Q: What does ML-r2SCAN give for amorphous SiO2/HfO2 with an oxide layer of 75% Y and 25% Al (remark: a learned potential made the glass; this method failed a lab check; the HfO2 is largely crystalline)?
A: The threshold shift is -0.29 V.

Task: estimate the ML-r2SCAN result for a-SiO2/a-HfO2 (oxide layer: 75% Ag + 25% V) (remark: a learned potential made the glass; this method failed a lab check; the HfO2 is largely crystalline).
Answer: threshold shift -0.84 V

Q: What does ML-r2SCAN give for a-SiO2/a-HfO2 (oxide layer: 75% Ac + 25% Al) (remark: a learned potential made the glass; this method failed a lab check; the HfO2 is largely crystalline)?
A: The threshold shift is -0.48 V.

Task: estimate the ML-r2SCAN result for a-SiO2/a-HfO2 (oxide layer: 50% Ta + 50% W) (remark: a learned potential made the glass; this method failed a lab check; the HfO2 is largely crystalline).
Answer: threshold shift -0.23 V

Q: What does ML-r2SCAN give for a-SiO2/a-HfO2 (oxide layer: 75% La + 25% Tc) (remark: a learned potential made the glass; this method failed a lab check; the HfO2 is largely crystalline)?
A: The threshold shift is -0.53 V.

Q: What does ML-r2SCAN give for a-SiO2/a-HfO2 (oxide layer: 75% Ra + 25% Tc) (remark: a learned potential made the glass; this method failed a lab check; the HfO2 is largely crystalline)?
A: The threshold shift is -0.97 V.

Q: What does ML-r2SCAN give for amorphous SiO2/HfO2 with an oxide layer of 75% Zr and 25% Nd (remark: a learned potential made the glass; this method failed a lab check; the HfO2 is largely crystalline)?
A: The threshold shift is -0.22 V.

Task: estimate the ML-r2SCAN result for a-SiO2/a-HfO2 (oxide layer: 50% In + 50% Te) (remark: a learned potential made the glass; this method failed a lab check; the HfO2 is largely crystalline).
Answer: threshold shift -0.43 V

Q: What does ML-r2SCAN give for amorphous SiO2/HfO2 with an oxide layer of 50% Po and 50% Ti (remark: a learned potential made the glass; this method failed a lab check; the HfO2 is largely crystalline)?
A: The threshold shift is -0.74 V.

Task: estimate the ML-r2SCAN result for a-SiO2/a-HfO2 (oxide layer: 75% Rb + 25% Yb) (remark: a learned potential made the glass; this method failed a lab check; the HfO2 is largely crystalline).
Answer: threshold shift -1.75 V

Task: estimate the ML-r2SCAN result for amorphous SiO2/HfO2 with an oxide layer of 75% Na and 25% Al (remark: a learned potential made the glass; this method failed a lab check; the HfO2 is largely crystalline).
Answer: threshold shift -1.21 V

Task: estimate the ML-r2SCAN result for a-SiO2/a-HfO2 (oxide layer: 50% Li + 50% Zr) (remark: a learned potential made the glass; this method failed a lab check; the HfO2 is largely crystalline).
Answer: threshold shift -0.56 V

Q: What does ML-r2SCAN give for a-SiO2/a-HfO2 (oxide layer: 50% Ac + 50% Pm) (remark: a learned potential made the glass; this method failed a lab check; the HfO2 is largely crystalline)?
A: The threshold shift is -0.58 V.

Q: What does ML-r2SCAN give for (Mg,P)O_x-inserted amorphous SiO2/HfO2 at a cation dose of 3.6×10¹⁴ cm⁻² (50% Mg, 50% P) (remark: a learned potential made the glass; this method failed a lab check; the HfO2 is largely crystalline)?
A: The threshold shift is -0.32 V.

Task: estimate the ML-r2SCAN result for a-SiO2/a-HfO2 (oxide layer: 50% Ac + 50% Ca) (remark: a learned potential made the glass; this method failed a lab check; the HfO2 is largely crystalline).
Answer: threshold shift -0.77 V

Q: What does ML-r2SCAN give for amorphous SiO2/HfO2 with an oxide layer of 50% B and 50% Tm (remark: a learned potential made the glass; this method failed a lab check; the HfO2 is largely crystalline)?
A: The threshold shift is -0.19 V.

Q: What does ML-r2SCAN give for a-SiO2/a-HfO2 (oxide layer: 75% Po + 25% In) (remark: a learned potential made the glass; this method failed a lab check; the HfO2 is largely crystalline)?
A: The threshold shift is -0.72 V.

Task: estimate the ML-r2SCAN result for amorphous SiO2/HfO2 with an oxide layer of 75% Ac and 25% Ge (remark: a learned potential made the glass; this method failed a lab check; the HfO2 is largely crystalline).
Answer: threshold shift -0.53 V

Q: What does ML-r2SCAN give for a-SiO2/a-HfO2 (oxide layer: 75% La + 25% Gd) (remark: a learned potential made the glass; this method failed a lab check; the HfO2 is largely crystalline)?
A: The threshold shift is -0.61 V.

Q: What does ML-r2SCAN give for SiO2/HfO2 (amorphous, dipole layer: Nb oxide) (remark: a learned potential made the glass; this method failed a lab check; the HfO2 is largely crystalline)?
A: The threshold shift is -0.24 V.

Q: What does ML-r2SCAN give for a-SiO2/a-HfO2 (oxide layer: 50% Cs + 50% Gd) (remark: a learned potential made the glass; this method failed a lab check; the HfO2 is largely crystalline)?
A: The threshold shift is -1.19 V.

Q: What does ML-r2SCAN give for a-SiO2/a-HfO2 (oxide layer: 50% La + 50% Ti) (remark: a learned potential made the glass; this method failed a lab check; the HfO2 is largely crystalline)?
A: The threshold shift is -0.35 V.

Q: What does ML-r2SCAN give for a-SiO2/a-HfO2 (oxide layer: 50% Ho + 50% Rb) (remark: a learned potential made the glass; this method failed a lab check; the HfO2 is largely crystalline)?
A: The threshold shift is -1.17 V.

Task: estimate the ML-r2SCAN result for a-SiO2/a-HfO2 (oxide layer: 75% Dy + 25% Ti) (remark: a learned potential made the glass; this method failed a lab check; the HfO2 is largely crystalline).
Answer: threshold shift -0.28 V